According to ML-r2SCAN meta-GGA, Bi3AsTe3S3 (space group Cm) has a CBM effective mass of 0.221 m_e.

According to ML-r2SCAN meta-GGA, an amorphous SiO2/HfO2 gate stack with 75% Ho–25% In oxide dipole layer (remark: a learned potential made the glass; this method failed a lab check; the HfO2 is largely crystalline) has a Vt shift of -0.281 V.

At the ML-r2SCAN+rVV10 level, Lu2In3P5 (space group Cmc21) shows an enthalpy of formation of -0.78 eV atom⁻¹.

According to ML-RPBE, the (1 3 0) surface plane of Sr3ScO (space group Cmcm) has an oxygen adsorption energy calculated with the RPBE functional of -2.95 eV.

According to ML-r2SCAN meta-GGA, SrMgAl2Ga2 (space group P-3m1) has an ωp of 5.67 eV.

At the ML-r2SCAN meta-GGA level, Ge42Si12Te46 glass (at.%) (remark: a learned potential made the glass) shows a low-frequency dielectric constant of 22.7.

According to ML-r2SCAN+rVV10, the (0 0 1) surface plane of RbScO(CN2) (space group P4/nmm) has an IP of 2.73 eV.

According to ML-r2SCAN+rVV10 with HSE06 band edges, Cmcm LaRh(010) on Fd-3m CoAl2O4(100) (remark: this method failed a lab check) has an n-type SBH of 2.51 eV.

At the ML-r2SCAN meta-GGA level, BaAu2Mg (space group Cmcm) shows an estimated band-gap energy of 0.00 eV.

According to ML-r2SCAN meta-GGA, Sr2Be3PdSb4 (space group R3) has an ωp of 2.59 eV.

At the ML-r2SCAN+rVV10 level, R-3m PtCoO2(01-12) on F-43m AlAs(110) (remark: this method failed a lab check) shows a work per unit area to separate the interface into two free surfaces of 1.42 J/m2.

At the ML-HSE06+SOC level, the In0.1875Al0.125Ga0.6875As0.5P0.5–MgS1−xTex (x = 0.25) heterointerface on a (001) GaAs substrate (remark: this method failed a lab check) shows a valence band lineup (first layer measured from the second layer) of 0.89 eV.

According to ML-r2SCAN+rVV10 with HSE06 band edges, body-centered tetragonal In (101) on top of tetragonal AcOCl (001) (remark: this method failed a lab check) has an n-type SBH of 1.77 eV.

According to ML-r2SCAN+rVV10, the cubic ScPt (110)/cubic ZnGa2O4 (111) interface, fit 2 (remark: this method failed a lab check) has a work per unit area to separate the interface into two free surfaces of 3.15 J/m2.

At the ML-r2SCAN+rVV10 with HSE06 band edges level, the monoclinic HfSe3 (001)/orthorhombic Au2O3 (010) interface shows a valence band lineup (film measured from the substrate) of 0.51 eV.

According to ML-r2SCAN+rVV10, the (2 0 -1) surface plane of Ge3As2N (space group C2/m) (from the bulk band edges) has an IP of 4.81 eV.

According to ML-r2SCAN meta-GGA, the (01-15) surface of LaPt2Si (space group R-3m) has a surface energy σ of 1.16 J/m2.

According to ML-r2SCAN+rVV10, a neutral V_{Tl} center in CsTlCl4 (space group P2_1/c) (Tl-rich limit) has a formation enthalpy of 4.24 eV.

At the ML-r2SCAN+rVV10 level, AgFe2AsTe2 (space group I-4m2) shows a shear modulus G of 15.5 GPa.

According to ML-r2SCAN meta-GGA, V2SiO6 (space group P2_1/m) has an average lattice thermal conductivity κL at 300 K without isotope scattering (Boltzmann transport equation, r2SCAN) of 12.5 W/m·K.

At the ML-r2SCAN+rVV10 level, Ca3HfTh2P6 (space group C2/m) shows an estimated band-gap energy of 0.23 eV.

At the ML-r2SCAN+rVV10 level, Ni(111) on V2C(111) (ζ-Fe2N structure) (remark: this method failed a lab check) shows a reversible work per unit area to separate the interface into two free surfaces of 4.03 J/m2.

At the ML-r2SCAN meta-GGA level, Ca in dilute solid solution in Mn (space group Fm-3m) shows an impurity solution energy relative to its pure element of 1.98 eV.

At the ML-r2SCAN meta-GGA level, Li8Al2BiRu8W22 (space group R-3m) shows a resistivity ρ at 300 K of 32.2 μΩ-cm.